Properties predicted by machine learning for known or invented materials

Q: What does ML-HSE06 give for an Al dopant on a Hf site (AlHf) in Ba2HfO4 in I4/mmm (remark: further charges may be stable)?
A: The transition level above valence band (0/-1) is 0.8 eV.